Estimated by a model fitted to DFT

ML-predicted r²SCAN+rVV10 predicts that Pd (111) on top of HfGeO4 (001) (remark: this method failed a lab check: a work of adhesion's change between two substrates) has a work of separation of 1.08 J/m².